Estimates for ideal, clean interfaces

ML-estimated r2SCAN+rVV10 run on LaGa2 (0001) (P6/mmm) on TbHg (100) (Pm-3m) finished: work of separation = 2.5 J/m²
ML-estimated r2SCAN+rVV10 run on niobium phosphide (101) (I4_1md) on calcium chromate (110) (I4_1/amd) (remark: this method failed a lab check: work of separation) finished: work of separation = 1.1 J/m²
ML-estimated r2SCAN+rVV10 run on TiTc (110) (Pm-3m) on copper dialuminide (211) (I4/mcm) finished: work of separation = 4 J/m²
ML-estimated r2SCAN+rVV10 run on molybdenum monoboride (001) (I4_1/amd) on tantalum diboride (0001) (P6/mmm) finished: work of separation = 5.6 J/m²
ML-estimated r2SCAN+rVV10 run on Pm-3m LuMg(110) on P63/mmc Hf(10-10) finished: work of separation = 2.8 J/m²
ML-estimated r2SCAN+rVV10 run on Ta5N6 (0001) (P6_3/mcm) on beryllium fluoride (10-10) (P3_121) (remark: this method failed a lab check: work of separation) finished: work of separation = 1.5 J/m²
ML-estimated r2SCAN+rVV10 run on In(101) on CoSi2(111) (fluorite structure) (remark: this method has passed no lab check, and failed one on pairs that react) finished: work of separation = 1.8 J/m²
ML-estimated r2SCAN+rVV10 run on CuAu (101) on top of Ta-terminated ditantalum nitride (10−11) (remark: this method has passed no lab check, and failed one on pairs that react) finished: work of separation = 3.8 J/m²
ML-estimated r2SCAN+rVV10 run on AgMg (110) on top of dimolybdenum carbide (101) (remark: this method has passed no lab check, and failed one on pairs that react) finished: work of separation = 2.6 J/m²
ML-estimated r2SCAN+rVV10 run on SrMg2N2 (0001) (P-3m1) on SnF3 (100) (Fm-3m) finished: work of separation = 1.1 J/m²
ML-estimated r2SCAN+rVV10 run on CaGe2O5 (10-1) (P-1) on SrCeN2 (10-14) (R-3m) finished: work of separation = 1.5 J/m²
ML-estimated r2SCAN+rVV10 run on platinum (110) (Fm-3m) on palladium (111) (Fm-3m) finished: work of separation = 3.6 J/m²
ML-estimated r2SCAN+rVV10 run on YbHg (100) (Pm-3m) on cobalt monogermanide (100) (C2/m) finished: work of separation = 2.9 J/m²
ML-estimated r2SCAN+rVV10 run on P-62m TaN(11-20) on Fm-3m NdSe(100) finished: work of separation = 2.1 J/m²
ML-estimated r2SCAN+rVV10 run on Y2BiO2 (103) (I4/mmm) on MnIr (112) (P4/mmm) finished: work of separation = 2 J/m²
ML-estimated r2SCAN+rVV10 run on molybdenum (100) (Im-3m) on trinickel silicide (100) (Pm-3m) finished: work of separation = 5 J/m²
ML-estimated r2SCAN+rVV10 run on TiAl(101) on ReB2(11−20) (rhenium diboride structure) (remark: this method has passed no lab check, and failed one on pairs that react) finished: work of separation = 4.8 J/m²
ML-estimated r2SCAN+rVV10 run on tungsten (111) (Im-3m) on tantalum nitride (10-10) (P-62m) finished: work of separation = 4.6 J/m²
ML-estimated r2SCAN+rVV10 run on Fm-3m Ac(110) on Cc Ga2Se3(010) (remark: this method failed a lab check: work of separation) finished: work of separation = 2.5 J/m²
ML-estimated r2SCAN+rVV10 run on I-42d CuInS2(110) on F-43m ScAuSn(110) finished: work of separation = 1.5 J/m²
ML-estimated r2SCAN+rVV10 run on Co2AlSi2 (11-20) (P-3m1) on cobalt disilicide (110) (Fm-3m) finished: work of separation = 3.6 J/m²
ML-estimated r2SCAN+rVV10 run on Ba3Nb2O8 (0001) (R-3m) on potassium telluride (111) (Fm-3m) finished: work of separation = 0.7 J/m²
ML-estimated r2SCAN+rVV10 run on zirconium trialuminide (001) (I4/mmm) on gallium arsenide (100) (F-43m) (remark: this method failed a lab check: work of separation) finished: work of separation = 1.9 J/m²
ML-estimated r2SCAN+rVV10 run on Pm-3m TmIn3(110) on I41md TaP(001) finished: work of separation = 3.4 J/m²
ML-estimated r2SCAN+rVV10 run on Im-3m Nb(111) on I4/mmm Y2BiO2(001) finished: work of separation = 2.9 J/m²
ML-estimated r2SCAN+rVV10 run on YNi2 (100) (Fd-3m) on tungsten (100) (Pm-3n) finished: work of separation = 5 J/m²
ML-estimated r2SCAN+rVV10 run on TaRu (111) (P4/mmm) on TmIn3 (110) (Pm-3m) finished: work of separation = 3.4 J/m²
ML-estimated r2SCAN+rVV10 run on tantalum triselenide (10-1) (P2_1/m) on iron (110) (Im-3m) finished: work of separation = 1.6 J/m²
ML-estimated r2SCAN+rVV10 run on Tl(0001) on Mo-ended Mo3Si(110) (A15 structure) (remark: this method has passed no lab check, and failed one on pairs that react) finished: work of separation = 2.2 J/m²
ML-estimated r2SCAN+rVV10 run on copper (111) (Fm-3m) on magnesium tetraboride (101) (Pnma) (remark: this method failed a lab check: work of separation) finished: work of separation = 2.4 J/m²
ML-estimated r2SCAN+rVV10 run on cobalt (110) (Fm-3m) on Bi4Se3 (0001) (R-3m) finished: work of separation = 1.9 J/m²
ML-estimated r2SCAN+rVV10 run on silver (001) on top of Li-terminated lithium aluminate (101) (remark: this method failed a lab check: a work of adhesion's change between two substrates) finished: work of separation = 0.5 J/m²